Crystal; Method; Valence-band offset (film minus the substrate) [eV]
NaBr(100)/Si₃Ge(112) [diamond structure (110)] heterojunction; ML-r²SCAN+rVV10 with HSE06 band edges; -2.73